Calculated results with some random noise added

wurtzite ZnO, nearest-neighbor pair of substitutional nitrogen on the oxygen sublattice and a N_O substitution by approximate HSE06 → position of the +2/-1 level above the VBM 1.28 eV
m-ZrO2, Al_Zr-H_i pair by approximate HSE06 → transition level for +1/0 relative to the VBM 1.16 eV
diamond cubic Si in Fd-3m, F_i interstitial by approximate HSE06 → +1/-1 level relative to the VBM 1.07 eV
bulk hexagonal BN, vacancy of B next to a vacancy of N by approximate HSE06 → (0/-1) level measured from the valence band maximum 1.95 eV
monoclinic HfO2 in P21/c, Y_Hf-V_O pair by approximate HSE06 (remark: at or just beyond a band edge in HSE06) → E(-2/-3) − E_VBM 5.8 eV
hexagonal La2O3, empty La lattice site and N occupying one O site on neighbouring sites by approximate HSE06 (remark: N_O–v_La(+4) may not be converged) → +4/+2 ionization level above the VBM 1.87 eV
CaF2 in Fm-3m, O_F-Y_Ca pair by approximate HSE06 → position of the +1/0 level above the VBM 2.42 eV
Hf0.5Zr0.5O2 in hafnia's polar orthorhombic form, with Hf and Zr in alternate (001) planes, complex of N in place of one O atom and substitutional Y on the Zr sublattice by approximate HSE06 → location of ε(+1/0) above the valence band edge 1.9 eV
α-Al2O3, carbon substituting for oxygen by approximate HSE06 (remark: C_O(+4) may not be converged) → +4/+3 ionization level above the VBM 1.72 eV
diamond, S at a site normally held by C as a nearest neighbour of substitutional S on the C site by approximate HSE06 (remark: S_C–S_C(+3) may not be converged) → ε(+3/+2) − E_V 0.24 eV
wurtzite GaN, complex of one Fe atom in place of a host Ga atom and In occupying one Ga site at nearest-neighbour separation by approximate HSE06 → E(0/-1) − E_VBM 3.02 eV
zinc-blende InP, complex of P substituting for In and Si on the In site by approximate HSE06 → E(+2/+1) − E_VBM 0.92 eV
hafnon (HfSiO4), single F atom replacing O in the first coordination shell of the Si vacancy by approximate HSE06 (remark: the host may rearrange around F_O–v_Si(+2); a lower state of F_O–v_Si(+2) may be missing; F_O–v_Si(+1) can rearrange into a lower defect; the host may rearrange around F_O–v_Si(+1); F_O–v_Si can rearrange into a lower defect) → energy of the +2/+1 transition above the valence band top 1.58 eV
bulk 2H-WS2, missing S atom beside N at a S site by approximate HSE06 (remark: N_S–v_S(-2) has its parts in two layers) → (-1/-2) level measured from the valence band maximum 1.35 eV
2H-WSe2, Ti at a W site by approximate HSE06 → ε(-1/-2) − E_V 0.32 eV
B1 MgO, B atom occupying a Mg site paired with a Ti atom occupying a Mg site by approximate HSE06 (remark: B_Mg–Ti_Mg(-2) has rearranged away from the named sites; the host may rearrange around B_Mg–Ti_Mg(-2); some electrons of B_Mg–Ti_Mg(-2) may be the host's own; B_Mg–Ti_Mg can rearrange into a lower defect) → location of ε(-1/-2) above the valence band edge 5.38 eV
zinc-blende GaAs, Si on Ga's site next to a vacancy of Ga by approximate HSE06 → -1/-2 level, VBM-referenced 0.44 eV
beta-Si3N4, nearest-neighbor pair of a vacant Si site and the N vacancy by approximate HSE06 → E(+2/+1) − E_VBM 0.4 eV
SiGe, ordered as zinc blende (the real alloy is random), vacancy of Si next to a vacancy of Si by approximate HSE06 (remark: v_Si–v_Si(+1) can rearrange into a lower defect; v_Si–v_Si(0) can rearrange into a lower defect; v_Si–v_Si can rearrange into a lower defect) → (+1/0) level measured from the valence band maximum 0.3 eV
bixbyite Y2O3, complex of Al on the Y site and substitutional Si on the Y sublattice by approximate HSE06 (remark: the host may rearrange around Al_Y–Si_Y(+3)) → location of ε(+3/+2) above the valence band edge 0.84 eV
4H-SiC in P63mc, B on Si's site by approximate HSE06 → location of ε(0/-1) above the valence band edge -0.01 eV
2H-MoS2, 1NN complex of a single Nb atom replacing Mo with Cl substituting for S by approximate HSE06 → transition level above valence band (0/-1) 1.42 eV
w-AlN, substitutional Ga on the Al sublattice next to a V_N vacancy by approximate HSE06 → transition level above valence band (+1/0) 4.11 eV
zinc-blende ZnS, V_S vacancy by approximate HSE06 → ε(0/-1) referenced to the valence band edge 2.8 eV
α-quartz SiO2, nearest-neighbour configuration of C substituting for O and the Ga-on-Si substitution by approximate HSE06 (remark: C_O–Ga_Si(+3) can rearrange into a lower defect; C_O–Ga_Si(+3) may not be converged; C_O–Ga_Si(+1) has rearranged away from the named sites; C_O–Ga_Si can rearrange into a lower defect; the host may rearrange around C_O–Ga_Si(+3)) → transition level above valence band (+3/+1) 2.1 eV
orthorhombic Si2N2O, F on O's site by approximate HSE06 → ε(+1/-1) referenced to the valence band edge 4.15 eV
rhombohedral LaAlO3, F on O's site next to a vacancy of Al by approximate HSE06 (remark: the host may rearrange around F_O–v_Al(+2); the host may rearrange around F_O–v_Al(+1)) → transition level above valence band (+2/+1) 0.29 eV
Ge-I, nearest-neighbour pair of one B atom in place of a host Ge atom and the N-on-Ge substitution by approximate HSE06 → -3/-4 ionization level above the VBM 0.53 eV
crystalline InGaZnO4, with Ga and Zn ordered in rows, F_i interstitial by approximate HSE06 (remark: F_i(+1) can rearrange into a lower defect; F_i can rearrange into a lower defect) → +1/0 level, VBM-referenced 0.46 eV
bixbyite In2O3, Zn substituting for In as a nearest neighbour of the F_i defect by approximate HSE06 (remark: Zn_In–F_i(+1) can rearrange into a lower defect; Zn_In–F_i(0) can rearrange into a lower defect; the host may rearrange around Zn_In–F_i(0); Zn_In–F_i can rearrange into a lower defect) → +1/0 ionization level above the VBM 0.29 eV